# Values estimated by a neural network for possibly hypothetical materials

crystal  symmetry  system  functional  remark  result
zirconium  Fm-3m  dilute P impurity  ML-r2SCAN  -  impurity solution energy relative to its pure element -1.5 eV
K2Ti2Sn2O7  P-3m1  -  ML-r2SCAN  -  ΔEf -2.4 eV/atom
AlSb2Te4P  P-1  -  ML-r²SCAN+rVV10  -  electron effective mass 0.3 m0
CoAl(110) on KTaO3(110) (cubic perovskite structure)  -  -  ML-r²SCAN+rVV10  this method failed a lab check  W_sep 1.1 J m-2
single-layer MoS2 with an a-Hf0.9Nd0.1O1.95 overlayer  -  -  ML-r²SCAN with hybrid band edges  a learned potential made the glass; this method failed a lab check; 4f levels left out  conduction-band edge of Hf0.9Nd0.1O1.95 above that of MoS2 2.6 eV
LiMoCl6  P1  -  ML-r²SCAN+U+rVV10  -  predicted E_gap 0.9 eV
BP(110)–V3Pd interface  -  -  ML-r2SCAN  -  interfacial energy 1.1 J m-2
lithium metaplumbate  C2/c  -  ML-r2SCAN  -  shear modulus 44 GPa